Estimated by a model fitted to DFT

[estimated hybrid DFT (HSE06)] HfZrO4 in Pc, vacancy of Hf next to interstitial N, an ordered alloy (remark: shallow levels aren't counted): (-2/-3) triple acceptor level above the valence band = 3.22 eV
[estimated hybrid DFT (HSE06)] α-Al2O3 in R-3c, Li on Al's site next to interstitial K (remark: shallow levels aren't counted): acceptor ionization energy (0/-1) = 1.17 eV
[ML-estimated hybrid DFT (HSE06)] monoclinic ZrO2, Si_Zr–H_i pair (remark: shallow levels aren't counted): (+1/-1) transition level above the valence band = 3.61 eV